Ir24Fe7Ti (#139) was studied in ML-r²SCAN, where its reflectance at 550 nm equals 71 %.

Mg2SrN9 (#123) was studied in ML-r²SCAN, where its unscreened Drude plasma energy equals 1.9 eV.

Within ML-r²SCAN, Gd2RuOsP2Ti2 (#115) is found to have an imaginary dielectric function ε_2 (interband only) at 2 eV of 20.

ordered Mg0.5Zn0.5Pt (#65) was studied in ML-r²SCAN, where its reflectance at 650 nm equals 62 %.

Within ML-r²SCAN, Al6Ir6Zr (#191) is found to have a CIELAB lightness L* of 78.

Within ML-r²SCAN, SnAgNb7Se3S8 (#5) is found to have a reflectance at 450 nm of 40 %.

Within ML-r²SCAN, Sn2CaSb4As10 (#121) is found to have a mean vibrational frequency of 134 cm⁻¹.

Within ML-r2SCAN + spin-orbit coupling, LaBaSbO5 (#14) is found to have a spin splitting of the valence band of 0.0 meV.

Within ML-r²SCAN, TcNb4Ta4 (#139) (remark: probably metallic, and in good metals electrons carry most of the heat) is found to have a lower limit of lattice thermal conductivity of 0.72 W/m-K.

BiYRbBTe2O9 (#146) was studied in ML-r2SCAN shifted to the HSE06 gap, where its refractive index at a wavelength of 589 nm equals 2.0.

Nb2C(011) on ZnO(11-20) was studied in ML-r2SCAN+rVV10 with HSE06 band edges (remark: this method failed a lab check), where its φ_Bp equals 2.6 eV.

Within ML-r2SCAN+rVV10, In12SiSn2Sb6TeS2 (#2) is found to have a zero-point energy correction of 22 meV atom⁻¹.

ordered Fr2K0.75Na2.25InO4 (#2) was studied in ML-r²SCAN, where its pressure coefficient of the band gap dE_g/dP equals 90 meV/GPa.

Within ML-r²SCAN, VRuMg (#7) is found to have a real permittivity ε′ at 633 nm of 4.

Within ML-r²SCAN, Ba3Ge3Ga2 (#63) is found to have an elastic constant C44 of 23 GPa.

Within ML-r²SCAN, Sc6Ti3V6Si5Sn6 (#81) is found to have an energy change from FM to the most stable non-FM ordering of -37 meV per magnetic atom.

Within ML-r2SCAN + spin-orbit coupling, Mo4Cs5SbO16 (#2) is found to have a spin splitting of the valence band of 0.0 meV.

Within ML-r²SCAN, Ag4BiF7 (P-1) is found to have a predicted direct-gap volume deformation potential a_V of 0.5 eV.

Sr2Sb2S5 (#2) was studied in ML-r2SCAN+rVV10, where its binding energy per atom relative to free atoms (SOC included) equals 4.0 eV atom⁻¹.

Within ML-r2SCAN+U, Al4O11Sb2 (#2) is found to have a θ_D of 605 K.

SrCaSc2Sb2S2 (I4/mmm) was studied in ML-r²SCAN, where its Young's modulus of elasticity equals 91 GPa.

Within ML-r2SCAN+rVV10, Se2BaZnSb4 (I-4m2) is found to have an elastic constant C66 of 30 GPa.

Within ML-r2SCAN+rVV10, an IrAs3(100)/MgO(100) junction is found to have a shortest interfacial contact distance of 2.9 angstrom.

Within ML-r²SCAN, InAl2Mg8 (#12) is found to have a reflectance at 650 nm of 85 %.

O vacancy in Ag2W2O7 (P-1) (in the growth that favours it most) was studied in ML-r2SCAN with HSE06 band edges (remark: further charges may be stable), where its formation energy in the +1 charge state with the Fermi level at the valence band maximum equals 1.4 eV.

Within ML-r²SCAN, Ga4Cu3ScCa2 (#115) is found to have a root-mean-square Fermi velocity of 5.4 ×10⁵ m/s.

Ni3SiO6 (#146) was studied in ML-r2SCAN+U, where its energy change from FM to the most stable non-FM ordering equals 4 meV per magnetic atom.

Ti2AmCaTeO10 (#2) was studied in ML-r²SCAN, where its binding energy of the electron polaron equals 231 meV.

Within ML-r²SCAN, Zr2Sc6Ta2NbIr (P31m) is found to have a reflectance at 450 nm of 52 %.

Within ML-r²SCAN, Zn17TiZr (#160) is found to have a ρλ product along the least favorable axis of 26 ×10⁻¹⁶ Ω m².

Within ML-r²SCAN, Co2BaSb2 (#139) is found to have a Poisson's ratio of 0.25.

FeCo3 (#25) was studied in ML-r²SCAN, where its unscreened Drude plasma energy equals 7.0 eV.